compound	space group	theory	bulk modulus [GPa]
NH4Tl3Pb4Br12	P1, no. 1	ML-r2SCAN+rVV10	17.9
Cu3PtO4	P1	ML-r2SCAN+U	157
Ti4Al2In5Au7	P-31m, no. 162	ML-DFT (r2SCAN)	110
Li2S4O11	Ama2, no. 40	ML-DFT (r2SCAN)	21.3